ML-r2SCAN+rVV10 gives lithium niobium boride (LiNb2B6) [P6/mmm, no. 191] a predicted Eg of 0.00 eV.
ML-r²SCAN predicts that Bi2CoAu8 intermetallic [P4/mmm, no. 123] has a predicted Eg of 0.00 eV.
ML-r²SCAN predicts that Al2 Cd1 Sb4 Si1 [I-4, no. 82] has a predicted Eg of 1.04 eV.
ML-r²SCAN predicts that Co1 Cu3 Fe1 Ni2 Rh3 [R3m, no. 160] has a predicted Eg of 0.00 eV.